formula, space group, case, theory, remark, result
cesium hexachlorotungstate(IV), C2/m, "(112̄) surface plane, from the bulk band edges", ML-r2SCAN+U+rVV10, -, ionization potential 6.01 eV
Ba₂ZrNbS₆, R3̄m, -, ML-HSE, -, predicted band gap 0.00 eV
La₃Ta₁₂In₆Ga₃Pt₂, P3m1, -, ML-r²SCAN, -, plasma frequency 2.17 eV
TaNi2Ga on Ge(111), -, -, ML-r2SCAN with HSE06 band edges, this method failed a lab check, electron barrier 0.54 eV